GaAl3P4 [P-43m], Al vacancy, in the growth that favours it most by ML-r²SCAN with HSE06 band edges (remark: further charges may be stable) → defect formation enthalpy with the Fermi energy at midgap 3.66 eV
NiAgSbS$_3$ [P2$_1$2$_1$2$_1$, no. 19], Mg$_\text{Sb}$ center, optimal growth conditions for forming the defect by ML-r²SCAN with HSE06 band edges (remark: further charges may be stable) → defect formation enthalpy with the Fermi energy at midgap 1.28 eV
strontium calcium oxide SrCaO$_2$ [Pnma, no. 62], O$_\text{i}$ center, optimal growth conditions for forming the defect by ML-r²SCAN with HSE06 band edges (remark: further charges may be stable) → defect formation enthalpy with the Fermi energy at midgap 1.30 eV
Nb2NiRuSn2 [I-42d], Al on Sn's site, in the growth that favours it most by ML-r²SCAN with HSE06 band edges (remark: further charges may be stable) → defect formation enthalpy with the Fermi energy at midgap 1.07 eV
Cu2GeW3O9 [P-42m], Cl on O's site, in the growth that favours it most by ML-r²SCAN+rVV10 with HSE06 band edges (remark: further charges may be stable) → defect formation enthalpy with the Fermi energy at midgap 2.45 eV
Zn2SiO4 [I-42d], Nb on Si's site by an ML model of the study of a defect (r²SCAN, against HSE06's band edges) (remark: further charges may be stable) → defect formation energy (DFE) with E$_F$ at the center of the band gap, under defect-favoring growth conditions 0.40 eV
gallium aluminum nitride GaAlN$_2$ [P3m1, no. 156], Al$_\text{Ga}$ center, optimal growth conditions for forming the defect by ML-r²SCAN with HSE06 band edges (remark: further charges may be stable) → defect formation enthalpy with the Fermi energy at midgap -0.12 eV
SrCuSF [P4/nmm], N on S's site, in the growth that favours it most by ML-r²SCAN with HSE06 band edges (remark: further charges may be stable) → defect formation enthalpy with the Fermi energy at midgap 3.75 eV
CuBe2AlTe4 [I-42m], interstitial Ni by an ML model of the study of a defect (r²SCAN, against HSE06's band edges) (remark: further charges may be stable) → defect formation energy (DFE) with E$_F$ at the center of the band gap, under defect-favoring growth conditions 1.65 eV
AlBeMgCuS$_4$ [I$\bar{4}$, no. 82], H$_\text{i}$ center by an ML model of the study of a defect (r²SCAN+rVV10, against HSE06's band edges) (remark: further charges may be stable) → defect formation energy (DFE) with E$_F$ at the center of the band gap, under defect-favoring growth conditions 1.92 eV
copper tungsten sulfide [I$\bar{4}$2m, no. 121], Co$_\text{Cu}$ center, optimal growth conditions for forming the defect by ML-r²SCAN+rVV10 with HSE06 band edges (remark: further charges may be stable) → defect formation enthalpy with the Fermi energy at midgap 0.75 eV
Zn3WN4 [Pmn21], Al on Zn's site by an ML model of the study of a defect (r²SCAN, against HSE06's band edges) (remark: further charges may be stable) → defect formation energy (DFE) with E$_F$ at the center of the band gap, under defect-favoring growth conditions 0.31 eV
yttrium gallium sulfide YGaS$_3$ [Ama2, no. 40], Br$_\text{S}$ center, optimal growth conditions for forming the defect by ML-r²SCAN+rVV10 with HSE06 band edges (remark: further charges may be stable) → defect formation enthalpy with the Fermi energy at midgap 0.30 eV
gallium aluminum nitride GaAl$_3$N$_4$ [I$\bar{4}$2m, no. 121], H$_\text{i}$ center by an ML model of the study of a defect (r²SCAN, against HSE06's band edges) (remark: further charges may be stable) → defect formation energy (DFE) with E$_F$ at the center of the band gap, under defect-favoring growth conditions 2.11 eV
scandium niobate [Pnc2, no. 30], Mg$_\text{Sc}$ center, optimal growth conditions for forming the defect by ML-r²SCAN with HSE06 band edges (remark: further charges may be stable) → defect formation enthalpy with the Fermi energy at midgap 0.28 eV
zirconia [Pbca, no. 61], O$_\text{i}$ center, optimal growth conditions for forming the defect by ML-r²SCAN with HSE06 band edges (remark: further charges may be stable) → defect formation enthalpy with the Fermi energy at midgap 2.15 eV